ML estimates for possibly hypothetical materials (not calculations):

| compound | space group | case | functional | remark | result |
|---|---|---|---|---|---|
| Ti3Pd3Au2 | No. 72 | - | ML-r2SCAN meta-GGA | - | intraband plasma frequency 2.64 eV |
| FrK12Rb3Se2O6 | No. 136 | - | ML-r2SCAN meta-GGA | - | conduction-band effective mass 0.42 m_e |
| BaHf0.75Ti0.25O3/LaAl0.5In0.5O3 heterojunction (substrate: LaSc0.25In0.75O3(001)) | - | - | an ML model of a dielectric-dependent hybrid + SOC | this method failed a lab check | conduction-band edge of LaAl0.5In0.5O3 above that of BaHf0.75Ti0.25O3 1.58 eV |
| HfP2S6 | No. 2 | P diffusion via vacancies, ion charge: 2, path: the easiest | ML-HSE06 on a learned potential's paths | - | migration energy barrier 1.20 eV |
| K70C25H5 glass (2.239 g/cc) | - | - | ML-r2SCAN+rVV10 | a learned potential made the glass | formation energy relative to the pure elements -0.21 eV atom⁻¹ |
| amorphous Si0.7Ti0.3O2 on Ge | - | - | ML-r2SCAN with hybrid band edges | a learned potential made the glass; this method failed a lab check | conduction-band edge of Si0.7Ti0.3O2 above that of Ge 2.54 eV |
| Ti3Fe2Pt2AlTl4 | R3m | (0001) surface | ML-RPBE | - | RPBE Ead(CO) -0.90 eV |
| C12H23NO4 | No. 1 | - | ML-HSE06 hybrid DFT | - | estimated energy gap 6.63 eV |
| Ca2Ga16Co3Cu3P3 | R-3m | - | ML-r2SCAN meta-GGA | - | bulk modulus B 94 GPa |
| AlMo(VO4)3 (11-20) surface | No. 148 | - | ML-r2SCAN meta-GGA | - | E_vac − E_VBM 8.71 eV |
| Rh(111)/X2 oxyorthosilicate-structured Y2SiO5(001) | - | - | ML-r2SCAN+rVV10 | this method failed a lab check | separation work 1.18 J/m² |
| Cu2ZnGeS4 | No. 121 | - | ML-r2SCAN and PBEsol+U | - | ε(0) 11.2 |
| ZrC(100)–single-layer ZrSe2 interface | - | - | ML-r2SCAN+rVV10 | - | unrelaxed work of adhesion 0.80 J/m² |
| MnCr2TaO6 | Cmmm | - | ML-r2SCAN+U | - | mh* 3.8 m_e |
| SrMgAl2Pd | No. 119 | - | ML-r2SCAN meta-GGA | - | bulk modulus B 58 GPa |
| Zn0.5Cd0.5Se/In0.5625Ga0.4375Sb heterojunction (substrate: In0.8125Al0.1875As(001)) | - | - | ML-HSE06 + SOC | this method failed a lab check | valence-band edge of Zn0.5Cd0.5Se above that of In0.5625Ga0.4375Sb -1.67 eV |